Surrogate-model predictions (not simulated directly).

| crystal | space group | system | functional | remark | result |
|---|---|---|---|---|---|
| Cu₃K₂FrP₂ | R3̄m, rhombohedral | - | ML-DFT-HSE06 | - | predicted Eg 1.85 eV |
| Mn3N2 | I4/mmm | (213) surface | an ML model of the study of adsorption in HSE06+D4 (starting from r²SCAN+rVV10's structures) | - | O adsorption energy (HSE06+D4) -0.48 eV |
| Ca(VO)2(PO4)2 | Fdd2 | (010) surface, from the bulk band edges | ML-DFT-HSE06 | - | IP 8.13 eV |
| Im-3m K(110) on Pna21 MgGeN2(100) | - | - | ML-r²SCAN+rVV10 | this method failed a lab check | ideal work of separation (W_sep) 0.92 J m-2 |